Calculated results with some random noise added

Ag, Mg_Ag + V_Ag complex, fcc
functional: approximate r2SCAN
migration barrier (in all three dimensions): 1.04 eV

wurtzite GaN, As atom occupying a N site next to a N_i interstitial
functional: approximate HSE06
remark: As_N–N_i(+3) has rearranged away from the named sites
energy of the +3/+1 transition above the valence band top: 1.18 eV

rock-salt ZrN, Pd_Zr–V_Zr complex
functional: approximate r2SCAN
long-range migration barrier (in all three dimensions): 2.8 eV

cubic CaF2, Na on Ca's site next to O on F's site
functional: approximate HSE06
remark: the host may rearrange around Na_Ca–O_F(0)
0/-1 level, VBM-referenced: 2.72 eV

beta-Ga2O3 [C2/m], nearest-neighbor pair of a H atom at an interstitial site and a V_Ga vacancy
functional: approximate HSE06
remark: v_Ga–H_i(+2) can rearrange into a lower defect; the host may rearrange around v_Ga–H_i(+2); v_Ga–H_i can rearrange into a lower defect; v_Ga(+2) can rearrange into a lower defect; the host may rearrange around v_Ga(+2); v_Ga can rearrange into a lower defect
binding energy evaluated at the host's own trapped hole's level: 0.78 eV

polar orthorhombic HfO2, F_O-V_O complex
functional: approximate HSE06
binding energy of the +1 complex: -0.02 eV

bulk 2H-MoS2, Cl_i in charge state +1
functional: approximate r2SCAN
hopping barrier for long-range diffusion (within the (0 0 1) plane): 0.46 eV

bixbyite In2O3, complex of carbon in place of one oxygen atom and molybdenum substituting for indium
functional: approximate HSE06
remark: a level of C_O–Mo_In may be missing; at or just beyond a band edge in HSE06
ε(+1/0) − E_V: 2.63 eV

zinc-blende GaAs, single Mg atom replacing Ga adjacent to a single Te atom replacing As
functional: approximate HSE06
binding energy of the neutral pair: 1.82 eV

SiC, N_C-V_C pair [+2], 3C, unpaired electrons: 1
functional: approximate r2SCAN
rate-limiting migration barrier (in all three dimensions): 4.55 eV

α-Al2O3, C on O's site next to F on O's site
functional: approximate HSE06
remark: C_O–F_O(-1) has rearranged away from the named sites
energy gain upon C_O(-2) + F_O(+1) → C_O–F_O(-1): 1.51 eV

2H-WS2 [P63/mmc], single Ta atom replacing W as a nearest neighbour of a vacancy left by a missing S atom
functional: approximate HSE06
charge-neutral pair binding energy: -0.15 eV

wurtzite AlN, Hf_Al-V_Al pair
functional: approximate HSE06
remark: v_Al can rearrange into a lower defect
binding energy (positive if they attract) (Hf_Al(+1) + v_Al(0) → Hf_Al–v_Al(+1)): 0.27 eV

monoclinic ZrO2 [P21/c], Ge on Zr's site next to Ge on Zr's site
functional: approximate HSE06
(-2/-4) level measured from the valence band maximum: 4.14 eV

diamond, nearest-neighbor pair of O substituting for C and substitutional Al on the C sublattice
functional: approximate HSE06
binding energy (positive if they attract) (Fermi level at the valence band's top): 4.24 eV

Si2N2O [Cmc21], B_Si-V_O complex
functional: approximate HSE06
fixed-charge binding energy (q = -1): 0.41 eV